Approximate values: calculated results with some random noise added.

Question: For S solute in hcp Co at 700 K, what is the minimum segregation energy in approximate r2SCAN? Answer: -0.4 eV.
The approximate r2SCAN functional places the (0/-1) level relative to the valence band maximum for the Be(B)-V(N) complex in BN (F4̄3m, #216) at about 4.11 eV.
Density functional theory with approximate r2SCAN (Ansatz, relaxing) puts the grain boundary segregation energy per defect for the S-doped Cu Σ27(115) grain boundary (compact substitutional site) at about -0.16 eV.
For a Σ3(112) grain boundary in Cu with H in hole 1 and Si for its tight atom, approximate r2SCAN (Ansatz, relaxing) gives the grain boundary segregation energy per defect as 0.22 eV.
Estimated ΔEc (Be₂C relative to KErS₂) for rhombohedral KErS₂ (0001) with an antifluorite Be₂C (111) overlayer (remark: 4f levels left out) (approximate r2SCAN+rVV10 with HSE06 band edges): -2.2 eV.
The approximate r2SCAN number for the upper bound to the energy barrier for migration in three dimensions of Sᵢ migration in ordered crystalline InGaZnO₄ (neutral) is about 1.94 eV.
The entry for lead in tungsten at 650 K records the approximate r2SCAN minimum segregation energy as about -2.53 eV.
The predicted ΔE_seg (Si₀.₂₅Ge₀.₇₅ bulk → interface) for H as an interstitial at the interface of Ge on Si0.25Ge0.75(001) (1.59×10¹⁴ per cm²) (remark: the alloy is an ordered stand-in), using approximate r2SCAN, is about 0.1 eV.
In the case of P41212 TeO2(100) on P4/nmm LiOH(001), the interface separation energy from approximate r2SCAN+rVV10 is 0.16 J/m^2.
The approximate HSE06 prediction for the E(dopant in Al₀.₂₅Ga₀.₇₅As) − E(dopant in GaAs) of cadmium sitting on aluminum or gallium sites where the Al₀.₂₅Ga₀.₇₅As layer meets the underlying GaAs(001) (sheet concentration of 1.56×10¹⁴ atoms/cm²) is 0.1 eV.
The entry for the Ga(Sn)-K(Sn) complex in α-SnO records the approximate HSE06 (0/-2) level relative to the valence band maximum as 0.1 eV.
Property: pairing energy (EF at the CBM, positive if bound); system: the Li(Ga)-Ti(Ga) complex in β-Ga₂O₃ (C2/m, #12); approximate HSE06 value: 0.52 eV.
The table lists the approximate r2SCAN+rVV10 with HSE06 band edges ΔEv (Sr₂TiO₄ relative to InGaP₂) for tetragonal InGaP₂ (100) [zincblende (110)] with a tetragonal Sr₂TiO₄ (001) overlayer as -1.90 eV.
Turning to the Zr(Si)-Cuᵢ complex in alpha-quartz SiO₂, the approximate r2SCAN pairing energy (Zr(Si)⁰ + Cuᵢ⁺² → (Zr(Si)–Cuᵢ)⁺², positive if bound) amounts to about 0.24 eV.
Question: For PtTeSe on WTeSe, what is the ΔEc (PtTeSe relative to WTeSe) in approximate r2SCAN+rVV10 with HSE06 band edges? Answer: -0.09 eV.
Based on approximate r2SCAN+rVV10 with HSE06 band edges, the ΔEv (MoO₃ relative to HfO₂) for cubic HfO₂ (110) with an orthorhombic MoO₃ (100) overlayer is estimated at about -1.8 eV.
If approximate HSE06 is used for the N(O)-N(O) complex in HfZrO₄ (Pc, #7, ordered alloy phase), the resulting pairing energy (neutral defects, positive if bound) is about 1.40 eV.
